Estimates, from a fitted model

Columns: ML-estimated average volume per atom [Å³]; ML-estimated indentation hardness [GPa]
BiSn3Br3F6 23 1.41
Cu2NI4 30 1.24
HoCu4Au intermetallic 14.7 5.6
ScPS 16.9 5.2
KPrTeSe4 30 1.50
La3SrLiMnS8 22 2.73
Co3Ca2In4 intermetallic 20 3.70
La3MnO7 (lanthanum manganese oxide) 14.2 7.3
NiFe2As2 (nickel iron arsenide) (I4/mmm, no. 139) 13.5 4.51
Ce2W7Cl2O17 13.7 9.5
HoPt2.85Ni0.15 (Pm-3m) 16.7 4.13
HoFeSb3 (holmium iron antimonide) 23 3.70
MgNbNi2Ge2 (magnesium niobium nickel germanide) 14.7 7.2
Zn1.8Cu0.2P2H2CO7 12.0 4.63
Zr3Ga4Ge6 17.9 4.36
Zn2IF3 18.2 1.95
RbTeH2O3N 14.7 1.44
YAs6 23 3.69
Rb4SbBiBr12 36 0.62
Tl2Ge4O2N2H2S 17.8 2.35
Li2Y5Sn9 25 2.54
Ti2MnO (titanium manganese oxide) 12.6 6.9
SrLi4 29 0.231
Rb2TiNb2S6 (rubidium titanium niobium sulfide) 23 3.14
RbSb3Se2O12 (P-3m1, no. 164) 15.3 3.59
Tm3Ge4Ir4 17.6 6.7
Ga7Sn intermetallic 19.9 1.51
NaHo(CrO4)2 (Pbcn) 13.5 4.31
Rb2Ir3OF12 15.2 3.41
CsYbTe3O8 17.8 3.74
Li4Ce3Si4 (lithium cerium silicide) 20 5.2
TbSbNb (F-43m, no. 216) 23 4.25